# Estimates from a network trained on simulations (not first-principles results)

Calculations on F4̄3m silicon carbide (110) on I4₁md niobium phosphide (001) with ML-r²SCAN+rVV10 (remark: this method failed a lab check) yield a work of separation of 4.3 J/m^2.
Calculations on Si₀.₇₁Ca₀.₂₄P₀.₀₅O₁.₇₈₅ glass with ML-r²SCAN with HSE06's shift (remark: a learned potential made the glass; this method failed a lab check) yield an estimated optical band gap (Tauc) of 6.8 eV.
Calculations on the (110) surface plane of cubic Fe₃Co₄Ge in Im3̄m, cubic with ML-RPBE yield a DFT-RPBE adsorption energy E_ads of H of -0.5 eV.
With ML-r2SCAN meta-GGA, we obtain for rhombohedral Mn₂₃B₃C₃ in R3m, rhombohedral a shear elastic modulus of 88 GPa.
Calculations on tetragonal La₂Y₂Au₂₁ in I4/mmm, tetragonal with ML-r2SCAN meta-GGA yield a ħω_p of 4.0 eV.
Calculations on monoclinic lanthanum hafnate in P2/m, monoclinic with ML-r2SCAN meta-GGA yield an effective mass of a hole (m*h) of 2.9 m_e.
Calculations on monoclinic Y₂SnTe₄ in C2/m, monoclinic with ML-HSE06 hybrid DFT yield an estimated energy band gap of 0.9 eV.
Calculations on a neutral Fe vacancy defect (VFe) in tetragonal NbFe₂Cu₃ in P4/mmm, tetragonal (Fe-rich) with ML-r2SCAN meta-GGA yield an E_form of 1.2 eV.
Calculations on Ni2YSi in Fm-3m with ML-PBEsol + SOC yield an intrinsic resistivity at 300 K of 74 μΩ-cm.
With ML-r²SCAN+rVV10 with HSE06 band edges, we obtain for a Pt₃Sn (111) coating on scandium oxide (110) (bixbyite structure) a Schottky barrier Φn of 2.9 eV.
Calculations on tetragonal CuGaSnSe₄ in I4̄, tetragonal with ML-r²SCAN+rVV10 yield a bulk modulus of 42 GPa.
With ML-r²SCAN+rVV10 with HSE06 band edges, we obtain for MoSSe monolayer (S side down) in contact with tungsten disilicide (110) (remark: this method failed a lab check) a Schottky barrier Φn of 0.4 eV.
With ML-r²SCAN+rVV10, we obtain for Si₀.₆₅P₀.₃₅O₂.₁₇₅ glass (remark: a learned potential made the glass) a density ρ of 2.3 g/cc.
With ML-r²SCAN+rVV10, we obtain for amorphous Sn4Te82Ge14 (remark: a learned potential made the glass) a density ρ of 5.6 g/cc.
Calculations on cubic ScPd₂In in Fm3̄m, cubic with ML-r2SCAN meta-GGA yield a ħω_p of 5.9 eV.
Calculations on the Pmmn Ag₃Sn (100)/Fd3̄m carbon (100) contact with ML-r²SCAN+rVV10 with HSE06 band edges (remark: this method failed a lab check) yield a Schottky barrier Φn of 4.3 eV.
With ML-r2SCAN meta-GGA, we obtain for tetragonal BaLa₄Au₅ in P4/mmm, tetragonal a formation energy per atom of -0.8 eV atom⁻¹.
With ML-DD-RSH-CAM with spin-orbit coupling, we obtain for tetragonal Cd₂ZnBeS₄ in I4̄, tetragonal an estimated energy band gap of 3.7 eV.
With ML-r²SCAN+U, with HSE06's ε∞, we obtain for Ba6Mg2NiTe3O18 in Pnma a low-frequency dielectric constant of 16.
With ML-HSE06 hybrid DFT, we obtain for KSnBrClF in C2 an estimated energy band gap of 3.7 eV.
With ML-r2SCAN meta-GGA, we obtain for the (100) surface of Pt7Ga in Fm-3m a surface energy σ of 1.9 J/m^2.
With ML-r²SCAN with hybrid band edges, we obtain for the a-Zr₀.₇La₀.₃O₁.₈₅/InAlAs₂ insulator-semiconductor interface (remark: a learned potential made the glass; this method failed a lab check) a conduction band offset (Zr₀.₇La₀.₃O₁.₈₅ relative to InAlAs₂) of 1.6 eV.
With ML-r²SCAN+rVV10 with HSE06 band edges, we obtain for Se-site Br (BrSe) in tetragonal Hg₄BeSe₅ in I4̄, tetragonal (remark: further charges may be stable) a (+1/0) thermodynamic transition level above the valence band edge of 0.6 eV.
Calculations on amorphous Al49P27Si17B7 oxide with ML-r²SCAN+rVV10 (remark: a learned potential made the glass) yield a density ρ of 2.5 g/cc.
Calculations on a dilute Ba solute in La in I41/amd with ML-r2SCAN meta-GGA yield a solution energy E_sol (elemental solute reference) of 0.5 eV.
With ML-r2SCAN meta-GGA, we obtain for Ru2P on Si(001) an interface energy of 0.2 J/m^2.
With ML-r2SCAN meta-GGA, we obtain for PdO2 in P42/mnm a low-frequency dielectric constant of 21.
With ML-r2SCAN meta-GGA, we obtain for triclinic W₂GeAs₃ in P1, triclinic a bulk modulus of 158 GPa.
Calculations on triclinic Ba₂Ga₃GeP₈N₁₉ in P1̄, triclinic with ML-r²SCAN+rVV10 yield a formation energy per atom of -0.8 eV atom⁻¹.
With ML-r2SCAN meta-GGA, we obtain for orthorhombic Zn₃In₂Si₃Ir₄ in Fmm2, orthorhombic a ħω_p of 3.5 eV.
With ML-DFT (PBEsol), we obtain for cubic F₃Co₂₀B₆ in Fm3̄m, cubic an intrinsic resistivity at 300 K of 56 μΩ-cm.
Calculations on the (011) surface of Pr3NS3 in Pnma with ML-r2SCAN meta-GGA (remark: 4f levels left out) yield an ionization potential (IP) of 5.2 eV.